A fitted model's guesses for known or invented materials:

Formula	Symmetry	System	Functional	Remark	Result
hexagonal AlN	P6<sub>3</sub>mc	substitutional Ti on the Al site	ML-HSE	further charges may be stable	trap level E<sub>t</sub> − E<sub>v</sub> (0/-) 5.04 eV
a-NdO<sub>0.91</sub>N<sub>0.39</sub> on a GaN substrate	-	-	ML-r2SCAN with hybrid band edges	a learned potential made the glass; this method failed a lab check; 4f levels left out	conduction-edge offset (Nd<sub>1</sub>O<sub>0.91</sub>N<sub>0.39</sub> relative to GaN) 0.47 eV